These notes report only estimates from a machine-learned model of what the named methods would give, not calculations or measurements. Some random noise has been added.

The value we adopt for the surrogate DFT-HSE06 total cluster binding energy of a dopant-vacancy complex of composition Zn2NV in diamond-cubic Ge (Fd-3m) (remark: all defects neutral) is 3.46 eV.
If you need the segregation energy (energy change on moving the dopant from inside the semiconductor to its most stable interface site) for a single Mn interstitial placed at the Ti5Si3-on-Ge(100) interface (remark: an idealized interface), surrogate DFT-r2SCAN gives about -3.80 eV.
The surrogate DFT-r2SCAN result for the segregation energy per atom (most stable interface position minus a position inside the semiconductor) of a single Nb interstitial at the buried interface of Zr5Si3-covered Si(111) (remark: an idealized interface) is -2.55 eV.
Applied to the defect in germanium (Ge) made by adding C at an interstitial site to a single Sn2V defect, surrogate DFT-HSE06 gives the neutral-interstitial binding energy as about 4.62 eV.
The short answer is that the surrogate DFT-r2SCAN segregation energy (energy change on moving the dopant from inside the semiconductor to its most stable interface site) for interstitial Ni placed at the Hf2Ni (relaxed from COD 1524523)-on-Si(100) interface (remark: an idealized interface) is -1.2 eV.
With the surrogate DFT-HSE06 functional, the binding energy (positive if they attract) (between neutral defects) for a Mn interstitial defect next to Re replacing Si in zinc blende Si0.5Ge0.5 (ordered alloy structure) works out to 2.19 eV.
Surrogate DFT-HSE06 interstitial binding energy (relative to the existing neutral cluster and a distant neutral interstitial, positive if bound) for diamond-cubic Ge (Fd$\bar{3}$m) containing a single Cr interstitial attached to the vacancy-centred Te4V cluster: about 0.7 eV.
In surrogate r²SCAN+rVV10, the relaxed separation work (lower of the values for leaving the impurity on the film or on the substrate) associated with the Ir(111)/PtCoO2(01-12) (delafossite structure) boundary decorated with H impurities at 1.3e15 cm⁻² (remark: this method has passed no lab check, and failed one on pairs that react) is 1.4 J m-2.
The film-substrate work of separation (including relaxation, with the impurity remaining on the surface where it is more stable) that surrogate r²SCAN+rVV10 assigns to Nb(110) on Ta2B(101) (CuAl2 structure) with an amount of N equivalent to 1/4 ML where the two meet (remark: this method has passed no lab check, and failed one on pairs that react) is 4.7 J m-2.
Note on CuAu(101) on TaC(001) (rock salt structure) with S at an areal density of 10.1 nm^-2 trapped beneath the film (remark: not checked against measurements): work of separation (relaxed separated slabs minus the joined interface, per unit area, with the impurity on its preferred side) with surrogate DFT-r2SCAN is 0.60 J m-2.
